Q: What does ML-r2SCAN give for HfNi2Al3 in I4/mmm?
A: The mean atomic volume is 14.4 A^3/atom.

Q: What does ML-r²SCAN+U and HSE06 give for BiZnF5 in C2/c?
A: The optical refractive index is 1.578.

Q: What does ML-r²SCAN shifted to the HSE06 gap give for Ti$_{10}$Rb$_6$O$_{23}$ in #38?
A: The RI (long-wavelength limit) is 1.96.

Task: estimate the ML-r²SCAN with HSE06's shift result for SiO$_2$-ZnO-Ga$_2$O$_3$-HfO$_2$ glass (molar ratio 41.4:33.3:14.9:10.3) (remark: a learned potential made the glass; this method failed a lab check).
Answer: real part of the refractive index at 633 nm 1.743